CsBi(CO3)2 (P21) was studied in ML-HSE06, where its electronic permittivity equals 2.89.
Within ML-r2SCAN+rVV10, the 4H-structured SiC(11−20)/Ni(001) interface (remark: this method failed a lab check) is found to have a work of separation of 3.63 J/m².
Within ML-r2SCAN, LaPt2GaGe (R3) is found to have a shear modulus of 30.7 GPa.
Within ML-r2SCAN+rVV10 with HSE06 band edges, hexagonal Co(0001) on top of orthorhombic CaH2(100) (remark: this method failed a lab check) is found to have an electron barrier of 1.24 eV.
amorphous 41.7ZnO-35.6SnO2-15.3In2O3-7.4Al2O3 (mol%) was studied in ML-r2SCAN+rVV10 (remark: a learned potential made the glass), where its Young's modulus equals 114 GPa.
Within ML-r2SCAN+rVV10, La2AsTe (Cmcm) is found to have a plasma frequency of 3.07 eV.
a-As31Ga12Se43Te14 was studied in ML-HSE06 (remark: a learned potential made the glass), where its estimated gap without tail states equals 1.84 eV.
Within ML-HSE06, the LaScO4(110) surface (P2/c) (from the bulk band edges) is found to have an ionization potential of 6.07 eV.
Within ML-HSE06 with spin–orbit coupling, Al0.1875Ga0.8125N/In0.0625Ga0.9375N on AlN(0001) (remark: this method failed a lab check) is found to have an electron barrier from the first layer into the second of -0.42 eV.
Within ML-r2SCAN+rVV10 with HSE06 band edges, the Nb(110)/single-layer ZrSe2 junction (remark: this method failed a lab check) is found to have an electron barrier of 0.35 eV.
a film of VIr3 on diamond(111) was studied in ML-r2SCAN, where its interface energy equals 3.90 J/m².
Within ML-r2SCAN, BaSr2Ca4Sb2Pt6 (P4mm) is found to have a bulk modulus of 57 GPa.
Within ML-r2SCAN+rVV10, CsYSe2 (R-3m) is found to have an estimated band gap of 2.16 eV.
Fe34Nb43Ni15B8 amorphous alloy was studied in ML-r2SCAN (remark: a learned potential made the glass), where its density equals 8.15 g/cm³.
A H_O center in KPO3 (P21/c) (in the growth environment that most promotes this defect) was studied in ML-r2SCAN with HSE06 band edges (remark: further charges may be stable), where its formation energy with Fermi level in mid gap equals 1.41 eV.
Within an ML model of a dielectric-dependent hybrid with spin–orbit coupling, a SrGe0.5Hf0.5O3/K0.5Na0.5Ta0.25Nb0.75O3 heterostructure, (001) orientation, at the in-plane lattice constant of LSAT (remark: this method failed a lab check) is found to have an electron barrier from the first layer into the second of -3.54 eV.
Within ML-r2SCAN+rVV10, HgSc2SiO6 (C2/c) is found to have a hole mass of 2.79 m_e.
Within ML-HSE06, Ce2AgO2C2 (P-4m2) is found to have an estimated band gap of 0.00 eV.
Within ML-r2SCAN+rVV10 on a learned potential's paths, tellurium vacancy migration in Ta2Te3 (C2/m) (path: the easiest) is found to have a migration barrier of 1.43 eV.
I4/mcm Fe2B(101) on Fm-3m Cs2ZrCl6(110), fit 2 was studied in ML-r2SCAN+rVV10 with HSE06 band edges (remark: this method failed a lab check), where its electron barrier equals 0.67 eV.
Within an ML model of the study of a defect (r2SCAN+rVV10, against HSE06's band edges), interstitial H in Ga4SnSb2Te (I-42m) (remark: further charges may be stable) is found to have a defect's formation energy in mid-gap, under the growth that favours it of 1.76 eV.
Within ML-r2SCAN, quasi-harmonic to first order, Zn6SiSb3IN10 (P-1) is found to have a mean linear thermal expansion at 300 K by r2SCAN of 5.1 10⁻⁶/K.
V on Y's site in Cs3Y(PO4)2 (P21) was studied in ML-HSE06 (remark: further charges may be stable), where its transition level above valence band (0/-1) equals 4.14 eV.
Within ML-r2SCAN, Ni4GeAs (P21/m) is found to have a bulk modulus of 172 GPa.